tetragonal Ru₃Nb₂Ti (P4/mmm, tetragonal) | ML-r2SCAN | interband contribution to ε2 at 1.5 eV 24.1
BaAu2GeS4 (I222) | ML-r2SCAN+rVV10 | estimated SOC-corrected minimum direct gap 1.10 eV
Ba8BiP4 (C2/m) | ML-r2SCAN+rVV10 | reflectance (λ = 633 nm) 25.6 %
hexagonal CuBa (P6₃/mmc, hexagonal) | ML-r2SCAN+rVV10 | universal anisotropy index A^U 2.24
Ba2CuGa3Al4 (P-4m2) | ML-r2SCAN | stiffness matrix element C44 38.7 GPa
tetragonal CuPr₄Si (I422, tetragonal) | ML-r2SCAN | stiffness matrix element C33 70 GPa
orthorhombic V₃Nb₅ (Cmmm, orthorhombic), neutral Nb-site vacancy (v(Nb)) | ML-r2SCAN | total magnetic moment change ΔM upon vacancy formation 0.316 μB
hexagonal Ca₂Ba₂SbAsP₂ (P6₃/mmc, hexagonal) | ML-r2SCAN+rVV10 | ωLO,max at Γ 309 cm-1
triclinic Ga₄SrRaO₈ (P1̄, triclinic) | ML-r2SCAN + spin-orbit coupling | spin-splitting parameter α of the valence band 0.0000 eV Å
orthorhombic RhMn₂Ti (Cmcm, orthorhombic) | ML-r2SCAN | interband contribution to ε2 at 0.5 eV 52
orthorhombic In₂Zn₃La₃ (Cmcm, orthorhombic) | ML-r2SCAN | reflectance (λ = 450 nm) 54.4 %
monoclinic Zr₄LiSe₈ (Cm, monoclinic) | ML-r2SCAN+rVV10 | interband contribution to ε2 at 0.75 eV 0.58